Approximate values: calculated results with some random noise added.

The approximate DFT (r2SCAN) number for the vacancy formation energy of vacancy-assisted diffusion of substitutional Mn on Ta sites in Ta (Im-3m, cubic, bcc) is about 2.7 eV.
System: sulfur replacing silicon at site 1 (surrounded by 3 Ge and 1 Si) in atomic layer 2 of sample 11 of an amorphous Ti0.50(Si,Ge)0.50 contact on Si0.5Ge0.5; functional: approximate r2SCAN (Ansatz, unrelaxed); shift of the electron barrier: about -0.7 eV.
The approximate dielectric-dependent hybrid+SOC electron barrier from the first layer into the second for SrZr0.5Hf0.5O3/SrSnO3 on SrSnO3(001) (remark: this method failed a lab check: barrier for electrons) is about -1.82 eV.
The approximate hybrid DFT (HSE06) metastable transition level below conduction band (-1/-2) for N on O's site next to O on N's site in Si2N2O (Cmc21) is 2.23 eV.
In the case of P63/mmc VP(10-10) on Cmcm FeAl6(001), the work of separation from approximate r2SCAN+rVV10 is 2.36 J/m².
For the V_O-V_O associate in HfZrO4 (Pc, monoclinic, ordered alloy), we find the approximate DFT (r2SCAN) metastable transition level above valence band (+4/+3) to be about 2.87 eV.
According to approximate DFT (r2SCAN), the upper bound on the migration barrier (within the (1 0 0) plane) for Zr migration by the vacancy mechanism in Al2O3 (C2/m, θ-phase, on Al's site, paired with a vacancy of Al, charge -2) equals about 2.8 eV.
The approximate DFT (r2SCAN) value of the activation energy of diffusion for vacancy-assisted diffusion of substitutional Ga on Rh sites in Rh (Fm-3m, cubic, fcc) is about 3.67 eV.
The approximate r2SCAN+rVV10 with HSE06 band edges result for the conduction offset (film less substrate) of Pnma SrZnO2(100) on Pmc21 InGaN2(010) [wurtzite (10-10)] is 2.85 eV.
Modelling H as an interstitial at the interface of Al0.5Ga0.5As on GaAs(001) (1.56×10¹⁴ per cm²) with approximate hybrid DFT (HSE06), one finds that the segregation energy (from the interior of Al0.5Ga0.5As) is 0.10 eV.
In the approximate r2SCAN+rVV10 description of the interface between Fe(110) and wurtzite-type ZnO(11−20) (remark: this method failed a lab check: a work of adhesion's change between two substrates), the work of separation is about 1.9 J/m².
For the S_O-V_Hf associate in m-HfO2 (remark: S_O–v_Hf(0) can rearrange into a lower defect; S_O–v_Hf can rearrange into a lower defect), we find the approximate hybrid DFT (HSE06) metastable transition level below conduction band (0/-1) to be 1.99 eV.
Within approximate DFT (r2SCAN), the transition level above valence band (0/-1) for the Zn_Sn-Zn_Sn associate in tetragonal rutile SnO2 (remark: the host may rearrange around Zn_Sn–Zn_Sn(0); the host may rearrange around Zn_Sn–Zn_Sn(-1)) comes to 0.09 eV.
Applied to a Bi2O2Se(101)/Si(111) heterostructure, approximate r2SCAN+rVV10 with HSE06 band edges gives the valence offset (film less substrate) as about -1.60 eV.
Note that the approximate hybrid DFT (HSE06) transition level above valence band (-1/-3) for the C_O-La_Hf associate in HfZrO4 (Pc, monoclinic, ordered alloy) is 3.81 eV.
With exchange and correlation described by approximate hybrid DFT (HSE06), the binding energy (positive if they attract) (between neutral defects) for the C_N-H_i associate in hexagonal GaN is about 3.3 eV.
Applied to the Ge_Al-O_N associate in wurtzite AlN, approximate hybrid DFT (HSE06) gives the metastable transition level below conduction band (+1/0) as 2.62 eV.
Modelling the hydrogen interstitial at the interface between In0.25Ga0.75N and the GaN(0001) substrate (areal density 0.95 × 10¹⁴ cm⁻²) with approximate DFT (r2SCAN), one finds that the segregation energy (from the interior of In0.25Ga0.75N) is -0.07 eV.
